Surrogate-model predictions

monoclinic hafnium dioxide, Na-on-Hf substitution paired with a Hf vacancy defect by surrogate HSE06 => binding energy for Na_Hf^{-3} + Vac_Hf^{-4} → (Na_Hf–Vac_Hf)^{-7} (> 0 is attractive) -1.63 eV